Crystal, Space group, Functional, Band gap E_g neglecting spin-orbit coupling (r2SCAN) [eV]
monoclinic BiNa3F6, #5, ML-DFT (r2SCAN), 5.35